Estimates from a network trained on simulations (not first-principles results).

glassy magnesium tin zinc indium oxide (Sn/(Mg+Sn+Zn+In) = 0.35, Zn/(Mg+Sn+Zn+In) = 0.17, In/(Mg+Sn+Zn+In) = 0.09) was studied in ML-r2SCAN+rVV10 (remark: a learned potential made the glass), where its mass density ρm equals 5.43 g/cc. Within ML-DFT (r2SCAN), non-crystalline Ti-Fe-B (31 at.% Fe and 8 at.% B, balance Ti) (remark: a learned potential made the glass) is found to have a mass density ρm of 5.43 g/cc. glassy Ge-doped ZrO2 (19 cation % Ge) was studied in ML-r2SCAN+rVV10 (remark: a learned potential made the glass), where its mass density ρm equals 5.30 g/cc. glassy silicon zinc titanium oxide (Zn/(Si+Zn+Ti) = 0.24, Ti/(Si+Zn+Ti) = 0.07) was studied in ML-r2SCAN+rVV10 (remark: a learned potential made the glass), where its mass density ρm equals 2.81 g/cc. Within ML-r2SCAN+rVV10, glassy As-Se-Ge (36 at.% Se and 16 at.% Ge, balance As) (remark: a learned potential made the glass) is found to have a mass density ρm of 4.54 g/cc. glassy lanthanum hafnium zirconium oxide (Hf/(La+Hf+Zr) = 0.17, Zr/(La+Hf+Zr) = 0.08) was studied in ML-r2SCAN+rVV10 (remark: a learned potential made the glass), where its mass density ρm equals 6.69 g/cc. Within ML-r2SCAN+rVV10, glassy Te-Si-S-Ge (25 at.% Si, 20 at.% S and 12 at.% Ge, balance Te) (remark: a learned potential made the glass) is found to have a mass density ρm of 3.90 g/cc. glassy aluminum titanium hafnium oxide (Ti/(Al+Ti+Hf) = 0.17, Hf/(Al+Ti+Hf) = 0.15) was studied in ML-r2SCAN+rVV10 (remark: a learned potential made the glass), where its mass density ρm equals 4.55 g/cc. Within ML-r2SCAN+rVV10, amorphous Te63Hf37 oxide (remark: a learned potential made the glass) is found to have a mass density ρm of 6.49 g/cc. glassy lanthanum aluminum silicon oxide (La0.77Al0.15Si0.08O1.54) was studied in ML-r2SCAN+rVV10 (remark: a learned potential made the glass), where its mass density ρm equals 5.70 g/cc. glassy indium zinc aluminum oxide (Zn/(In+Zn+Al) = 0.28, Al/(In+Zn+Al) = 0.08) was studied in ML-r2SCAN+rVV10 (remark: a learned potential made the glass), where its mass density ρm equals 6.34 g/cc. Within ML-r2SCAN+rVV10, glassy aluminum zirconium hafnium niobium oxide (Zr/(Al+Zr+Hf+Nb) = 0.23, Hf/(Al+Zr+Hf+Nb) = 0.08, Nb/(Al+Zr+Hf+Nb) = 0.07) (remark: a learned potential made the glass) is found to have a mass density ρm of 4.59 g/cc. Within ML-r2SCAN+rVV10, glassy barium lanthanum oxide (Ba0.93La0.07O1.035) (remark: a learned potential made the glass) is found to have a mass density ρm of 5.51 g/cc. Within ML-DFT (r2SCAN), non-crystalline Ta-Mo-Ni (16 at.% Mo and 8 at.% Ni, balance Ta) (remark: a learned potential made the glass) is found to have a mass density ρm of 15.01 g/cc. amorphous Sn53In47 oxide was studied in ML-r2SCAN+rVV10 (remark: a learned potential made the glass), where its mass density ρm equals 6.73 g/cc. glassy Ge-Hf-O (cation ratio Ge:Hf = 55:45) was studied in ML-r2SCAN+rVV10 (remark: a learned potential made the glass), where its mass density ρm equals 6.33 g/cc. glassy Ge-Se-Sb-Te (31 at.% Se, 19 at.% Sb and 17 at.% Te, balance Ge) was studied in ML-r2SCAN+rVV10 (remark: a learned potential made the glass), where its mass density ρm equals 5.25 g/cc. Within ML-r2SCAN+rVV10, glassy HfYON (32.8 at.% Hf, 6.7 at.% Y, 30.3 at.% O and 30.3 at.% N) (remark: a learned potential made the glass) is found to have a mass density ρm of 9.22 g/cc. Within ML-r2SCAN+rVV10, amorphous In28Se50S22 (remark: a learned potential made the glass) is found to have a mass density ρm of 4.78 g/cc. Within ML-r2SCAN+rVV10, glassy phosphorus titanium oxide (P0.85Ti0.15O2.425) (remark: a learned potential made the glass) is found to have a mass density ρm of 2.75 g/cc. Within ML-r2SCAN+rVV10, glassy Se-Te-Sb-As (29 at.% Te, 28 at.% Sb and 8 at.% As, balance Se) (remark: a learned potential made the glass) is found to have a mass density ρm of 5.40 g/cc. Within ML-r2SCAN+rVV10, amorphous Al44Au33Si23 oxide (remark: a learned potential made the glass) is found to have a mass density ρm of 4.98 g/cc. glassy Se-Sb (11 at.% Sb, balance Se) was studied in ML-r2SCAN+rVV10 (remark: a learned potential made the glass), where its mass density ρm equals 4.49 g/cc. Within ML-r2SCAN+rVV10, glassy Te-As-S-Ge (31 at.% As, 18 at.% S and 11 at.% Ge, balance Te) (remark: a learned potential made the glass) is found to have a mass density ρm of 4.74 g/cc.